Estimated by a model fitted to DFT

Within surrogate r2SCAN+rVV10, Cmcm Al2TiO5(010) on R-3c GaF3(10-14) is found to have a work of separation of 1.78 J/m². I4/mmm KAgO(110) on P-3m1 Ge2As2Te5(0001) was studied in surrogate r2SCAN+rVV10, where its work of separation equals 0.35 J/m². the Tc (0001)/ZnTe (111)B interface was studied in surrogate r2SCAN+rVV10 (remark: this method failed a lab check: work of separation), where its work of separation equals 2.05 J/m². the Ho (0001)/In (110) interface was studied in surrogate r2SCAN+rVV10, where its work of separation equals 2.32 J/m². the PtTe2 (0001)/LaRh2 (111) interface was studied in surrogate r2SCAN+rVV10, where its work of separation equals 1.78 J/m². the Cs2Se3 (010)/XeF2 (101) interface was studied in surrogate r2SCAN+rVV10, where its work of separation equals 0.32 J/m². Within surrogate r2SCAN+rVV10, Re (0001) on top of IrO2 (100) (remark: this method has passed no lab check, and failed one on pairs that react) is found to have a work of separation of 3.83 J/m². Pnma Pt2Ge3(100) on P-6m2 MoP(10-11) was studied in surrogate r2SCAN+rVV10, where its work of separation equals 2.93 J/m². the NiB (111)/Mo2B (001) interface was studied in surrogate r2SCAN+rVV10, where its work of separation equals 5 J/m². Im-3m Cr(111) on Pm-3m ZrIr3(111) was studied in surrogate r2SCAN+rVV10, where its work of separation equals 4.38 J/m². Within surrogate r2SCAN+rVV10, the Nb3Si2 (100)/Li (100) interface is found to have a work of separation of 2.22 J/m². Within surrogate r2SCAN+rVV10, the Bi (0001)/HfSe2 (0001) interface (remark: this method failed a lab check: work of separation) is found to have a work of separation of 0.35 J/m². I4/mmm Ba2ZnN2(101) on Fm-3m MgS(100) was studied in surrogate r2SCAN+rVV10, where its work of separation equals 0.36 J/m². the Cr3C2 (001)/CaTiO3 (010) interface was studied in surrogate r2SCAN+rVV10 (remark: this method failed a lab check: work of separation), where its work of separation equals 2.9 J/m². Within surrogate r2SCAN+rVV10, Sb(0001) on SiO2(100) (rutile structure) (remark: this method failed a lab check: a work of adhesion's change between two substrates) is found to have a work of separation of 0.24 J/m². the CaH2 (001)/GdVO4 (110) interface was studied in surrogate r2SCAN+rVV10, where its work of separation equals 0.81 J/m². Within surrogate r2SCAN+rVV10, P42/nmc HgI2(001) on P4/nmm NaMgAs(001) is found to have a work of separation of 0.4 J/m². Within surrogate r2SCAN+rVV10, the W5Si3 (110)/NdPt2 (110) interface is found to have a work of separation of 3.72 J/m². Within surrogate r2SCAN+rVV10, the Ni3Sn4 (001)/Ni3Se2 (10-11) interface is found to have a work of separation of 1.29 J/m². P-43m Cu3TaTe4(110) on Fm-3m Rb2O(110) was studied in surrogate r2SCAN+rVV10, where its work of separation equals 0.76 J/m². Within surrogate r2SCAN+rVV10, the NbGe2 (10-10)/Sr2NBr (10-14) interface (remark: this method failed a lab check: work of separation) is found to have a work of separation of 1.52 J/m². P63mc Ru7B3(0001) on P-3m1 BaMg2P2(0001) was studied in surrogate r2SCAN+rVV10 (remark: this method failed a lab check: work of separation), where its work of separation equals 2.88 J/m². the Cu (110)/hexagonal BN (0001) interface was studied in surrogate r2SCAN+rVV10 (remark: this method failed a lab check: work of separation), where its work of separation equals 0.47 J/m². Within surrogate r2SCAN+rVV10, Ca (111) on top of β-silicon nitride-structured Si3N4 (10−10) (remark: this method failed its lab check) is found to have a work of separation of 1.9 J/m². Pm-3m VRh3(100) on Fm-3m TiC(100) was studied in surrogate r2SCAN+rVV10, where its work of separation equals 4.08 J/m². Within surrogate r2SCAN+rVV10, the Ti (0001)/K2Se3 (100) interface (remark: this method failed a lab check: work of separation) is found to have a work of separation of 3.19 J/m². Within surrogate r2SCAN+rVV10, the Cu2CdSiTe4 (001)/Cu2HgSiTe4 (001) interface is found to have a work of separation of 0.57 J/m². Pm-3m ScPd3(100) on Fm-3m Th(100) was studied in surrogate r2SCAN+rVV10, where its work of separation equals 3.62 J/m². the TiH2 (101)/ScRh3 (111) interface was studied in surrogate r2SCAN+rVV10, where its work of separation equals 3.36 J/m². the TaN (11-20) [P-6m2]/V3Sb (110) interface was studied in surrogate r2SCAN+rVV10, where its work of separation equals 5.3 J/m². Within surrogate r2SCAN+rVV10, the Hf3Si2 (100)/Mo2C (111) interface is found to have a work of separation of 5.75 J/m². Within surrogate r2SCAN+rVV10, the SrS2 (001)/OsP2 (101) interface is found to have a work of separation of 2.26 J/m².